Estimates, from a fitted model

ML-estimated total thermal conductivity [W/(m K)]
CuCo0.4Sn1.6S4 (No. 227) | 1.10
Ba0.98Ca0.02Se3 | 0.99
KPbPO4 | 1.43
InP0.1Sb0.9 | 5.01
SnCl2O6F2 | 1.49
BeGeAs2 | 37.1
MnCS3 | 3.16
Mn2CuO5 | 5.2
V2PdS6 | 12.6
Ba8Ge4S18Ti | 0.79
GePdCl6 | 1.77
Ta0.47Nb0.53S2 (No. 160) | 10.8
silver hexafluoroarsenate | 1.07
Mn0.73Hg0.27Te | 1.37
ZnCdGe2P4 | 10.4
Ga0.8Yb1.2Si2O7 | 4.17